Estimates, from a fitted model

# ML-estimated bulk modulus B [GPa]; ML-estimated elastic modulus [GPa]; ML-estimated shear modulus [GPa]; ML-estimated atomic volume [Å³]; ML-estimated heat conductivity [W/(m K)]
Si0.8F0.3792Pd5.9408W0.88, 196 180 66 14.35 16.6
Hg₃Sb₁.₄₉₂₅Bi₀.₄₉₇₅Se₀.₀₁, 41.4 32 11.5 27.5 3.85
AgAlEr, 87 100 38.2 20.7 18.7
GdO₃Pb, 123 130 50 15.08 1.84
MgH, 43.4 65 26.9 12.07 71
Fe₀.₉₄Ni₀.₀₆ (space group #229), 153 190 73 11.88 61
AlBr₆Li₃, 17.7 23 9.0 25.2 0.65
CrFS, 42.5 80 34.5 15.22 7.1
Te0.9MoSe1.1, 45.7 78 32.2 22.3 15.2
B₂O₉Pb₃W, 50 64 25.8 13.87 1.22
H₂LaNaO₇Si₂, 66 90 33.2 11.97 1.39
S₂Sb, 29.3 42 17.9 23.6 2.02
Rb0.95K0.05H, 10.6 19 7.8 27.5 2.03
ScMoZrPr, 71 71 26.6 23.6 12.8
F₁₈V₃Y, 15.4 29 11.9 14.57 1.44
LiBC4O4, 31.5 39 15.6 11.81 4.46
Ti₀.₅Gd₀.₅, 55 72 28.7 24.8 11.5
Pd₂Ru₂Te₇, 77 90 32.3 22.8 12.4
ZnAu₂O₃.₉₂As₀.₀₈, 140 120 45.3 12.26 4.31
Ca₂CrO₆Os, 172 220 90 11.12 4.20
Ba₃Ir₂O₇, 122 120 43.1 15.32 2.26
Dy2Zr2MoO10, 156 160 62 12.24 2.12
BTa₀.₅₉W₀.₄₁ (space group #63), 328 549 226 10.73 48.0
GeRh₆Sn₄ (space group #187), 157 170 64 16.73 14.0
Cd₂InLu (space group #225), 70 80 30.4 22.5 42.3
Si3P4, 69 110 44.2 19.05 12.0
CaOs₄Sb₁₂, 109 130 54 23.5 2.18
Mo₀.₂Ta₀.₈As₂, 155 250 104 17.53 7.7
CaAs2H2F14, 11.2 20 8.5 13.34 1.49
TiAl₂.₉Zn₀.₁, 101 200 85 15.80 40.2
Si₀.₅Ge₀.₅Pd, 147 150 56 15.20 33.4
Er0.95Y0.05TaO4, 172 190 78 12.16 2.66